formula, symmetry, case, functional, remark, result
Y5O10Se2Cl3, No. 12, "migration of the Cl interstitial, ion charge: -1, path: the easiest", ML-r2SCAN on a learned potential's paths, -, E_mig 0.72 eV
NiAl(110) deposited on fluorite-structured CeO2(111), -, -, ML-r2SCAN+rVV10 with HSE06 band edges, -, Φ_Bn 0.73 eV
Fm-3m TiN(100) on Pnma PrScO3(101), -, -, ML-r2SCAN+rVV10 with HSE06 band edges, this method failed a lab check; 4f levels left out, Φ_Bn 1.84 eV
"In0.375Al0.625P–AlP0.3125Sb0.6875 heterointerface, (001) orientation, at the in-plane lattice constant of In0.125Ga0.875As", -, -, ML-HSE06 with spin–orbit coupling, this method failed a lab check, conduction-band edge of the second layer above that of the first layer 0.06 eV
Ti (titanium), No. 194, single gallium impurity atom, ML-DFT-r2SCAN, -, heat of solution ΔH_sol from the pure element -1.15 eV
RbTlCr2Br8, P-1, -, ML-DFT-HSE06, -, estimated bandgap energy 1.23 eV
amorphous SiO2/HfO2 stack with a layer of beryllium oxide at a cation areal density of 10.9×10¹⁴ cm⁻², -, -, ML-DFT-r2SCAN, a learned potential made the glass; this method failed a lab check; the HfO2 is largely crystalline, V_th shift 0.054 V
C26H42Cl4N4O, No. 1, -, ML-r2SCAN+rVV10, -, compression modulus 11.7 GPa
amorphous SiO2/HfO2 with an oxide layer of 75% Sn and 25% U, -, -, ML-DFT-r2SCAN, a learned potential made the glass; this method failed a lab check; the HfO2 is largely crystalline, V_th shift -0.071 V
In(101) deposited on orthorhombic perovskite-structured YAlO3(100), -, -, ML-r2SCAN+rVV10, this method failed a lab check, work of separation (WoS) 0.74 J/m²
Fe2P on 3C-SiC(001), -, -, ML-r2SCAN with HSE06 band edges, this method failed a lab check, Φ_Bn 0.36 eV
Fe2PdS4, No. 62, -, ML-r2SCAN+rVV10, -, estimated bandgap energy 0.00 eV
RhNaRb2F6, No. 225, -, ML-DFT-r2SCAN, -, average electron effective mass 2.39 m_e
"LaAlO3–NaSbO3 heterointerface, (001) orientation, at the in-plane lattice constant of SrTiO3", -, -, an ML model of a dielectric-dependent hybrid with spin–orbit coupling, this method failed a lab check, conduction-band edge of the second layer above that of the first layer -2.82 eV
SmNaS2, No. 166, -, ML-DFT-r2SCAN, 4f levels left out, estimated bandgap energy 2.56 eV
CsNa2SbSe4, I-42m, -, ML-DFT-HSE06, -, estimated bandgap energy 2.51 eV